formula & space group & method & interband ε2 (1 eV) \\
\hline
Sr8Ga2Ge3Ru2Pt6 & P4/mbm & ML-r2SCAN & 21.9 \\
AuSb$_{2}$Si & No. 25 & ML-r2SCAN & 32.0 \\
LaPdCu & No. 12 & ML-r2SCAN & 30.0 \\
YCaNi$_{2}$In$_{2}$ & No. 164 & ML-r2SCAN & 23.1 \\
DyCoSi & No. 62 & ML-r2SCAN & 27.1 \\
Ca$_{2}$CoIr$_{3}$ & No. 166 & ML-r2SCAN & 51.2 \\
Cs$_{6}$TcAg$_{6}$Br$_{14}$F$_{5}$ & No. 63 & ML-r²SCAN+rVV10 & 1.23 \\
NaNiPdZr2 & P4/nmm & ML-r2SCAN & 26.9 \\
Ta3Cu6Ni5Pt10 & P31m & ML-r2SCAN & 51.0 \\
SrMg$_{2}$Hf$_{2}$Sn$_{2}$ & No. 166 & ML-r2SCAN & 18.7 \\
Sm$_{3}$Zn$_{2}$IrPd & No. 63 & ML-r2SCAN & 40.6 \\
La$_{3}$Mo$_{4}$Sn$_{2}$ & No. 189 & ML-r2SCAN & 30.5 \\
Sr$_{2}$Pd$_{4}$OSn$_{3}$ & No. 115 & ML-r2SCAN & 26.6 \\
YCu$_{3}$Ge$_{2}$ & No. 12 & ML-r2SCAN & 30.4 \\
Mg$_{3}$GaSn$_{2}$ & No. 65 & ML-r2SCAN & 20.9 \\
RhBe & No. 221 & ML-r2SCAN & 7.2 \\
Pt$_{3}$O$_{4}$ & No. 166 & ML-r²SCAN+rVV10 & 15.2 \\
Y2Ru5InGa2 & P4/mbm & ML-r2SCAN & 36.5 \\
Ti2Ni4Zn3 & C2/m & ML-r2SCAN & 33.1 \\
CuAu$_{3}$Pd$_{4}$ & No. 166 & ML-r2SCAN & 28.3 \\
YVB$_{4}$ & No. 191 & ML-r2SCAN & 34.2 \\
YB$_{3}$Si$_{2}$ & No. 191 & ML-r2SCAN & 21.6 \\
La$_{2}$Pr$_{5}$Y$_{5}$Au$_{12}$ & No. 35 & ML-r2SCAN & 33.6 \\
TaNb2B2 & P4/mbm & ML-r2SCAN & 32.4 \\